{"formula": "AlSb/AlAs₁₋ₓSbₓ (x = 0.6875), coherently strained to (001)-oriented GaSb", "xc": "ML-HSE06 + spin-orbit coupling", "remark": "this method failed a lab check", "valence band discontinuity ΔEv (positive if higher in the first layer) [eV]": 0.1}
{"formula": "LaLuO3/PbSnO3 on La0.5Bi0.5LuO3(001)", "xc": "an ML model of a dielectric-dependent hybrid + spin-orbit coupling", "remark": "this method failed a lab check", "conduction band discontinuity ΔEc (positive if higher in the second layer) [eV]": -3.5}
{"formula": "tetragonal CdP₄Si₂Sr", "sg": "#82", "case": "V_Sr, Δμ at the growth limit of lowest defect ΔHf", "xc": "ML-r2SCAN+rVV10 with HSE06 band edges", "remark": "further charges may be stable", "formation energy for EF in the middle of the band gap [eV]": 1.1}
{"formula": "tetragonal As₄Ga₂SnZn (103) surface", "sg": "#121", "xc": "ML-r2SCAN+rVV10", "E_surf [J m-2]": 0.9}
{"formula": "orthorhombic ClCsK₂Te", "sg": "#63", "xc": "ML-r2SCAN+rVV10", "CBM effective mass [mₑ]": 0.4}
{"formula": "AlSb/Hg₀.₄₃₇₅Zn₀.₅Mg₀.₀₆₂₅Se₀.₈₁₂₅Te₀.₁₈₇₅, coherently strained to (001)-oriented InP", "xc": "ML-HSE06 + spin-orbit coupling", "remark": "this method failed a lab check", "conduction band discontinuity ΔEc (positive if higher in the second layer) [eV]": -1.0}
{"formula": "Al", "sg": "P63/mmc", "case": "dilute Si solute", "xc": "ML-DFT-r2SCAN", "heat of solution ΔH_sol from the pure element [eV]": 0.7}
{"formula": "Sr2InN", "sg": "P63/mmc", "xc": "ML-DFT-r2SCAN", "modulus of rigidity [GPa]": 16}
{"formula": "monoclinic calcium sulphate", "sg": "#11", "xc": "ML-DFT-HSE06", "estimated bandgap energy [eV]": 8.0}
{"formula": "orthorhombic Al₂Ge₂La (120) surface", "sg": "#62", "xc": "ML-RPBE", "RPBE ΔE_ads(*H) [eV]": -0.4}
{"formula": "KBaInF6", "sg": "P-31c", "xc": "ML-DFT-r2SCAN", "hole mass [mₑ]": 20}
{"formula": "La3In5S12", "sg": "Pm", "case": "(010) surface", "xc": "ML-DFT-r2SCAN", "ionization potential (IP) [eV]": 6.0}
{"formula": "film of ferroelectric orthorhombic ZrO₂(100) on rock-salt NdN(100)", "xc": "ML-r2SCAN+rVV10", "remark": "this method failed a lab check", "W_sep [J m-2]": 1.7}
{"formula": "Y₀.₅Bi₀.₅Al₀.₇₅Sc₀.₂₅O₃/AgNbO₃, coherently strained to (001)-oriented GdScO₃", "xc": "an ML model of a dielectric-dependent hybrid + spin-orbit coupling", "remark": "this method failed a lab check", "conduction band discontinuity ΔEc (positive if higher in the second layer) [eV]": -1.9}
{"formula": "Ta3NbSi2Ni13Te4", "sg": "P4/nbm", "xc": "ML-DFT-r2SCAN", "B0 [GPa]": 52}
{"formula": "silicon aluminum boron oxynitride glass (Al/(Si+Al+B) = 0.27, B/(Si+Al+B) = 0.13, N/(N+O) = 0.41)", "xc": "ML-DFT-r2SCAN", "remark": "a learned potential made the glass", "low-frequency dielectric constant": 6.6}